# Output of a DFT surrogate for materials that may not exist

At the ML-DFT-HSE06 level, F on the O site (F_{O}) in Rb₂WO₄ (C2/m, #12) (remark: further charges may be stable) shows a donor level (+1/0) above Ev of 4.03 eV.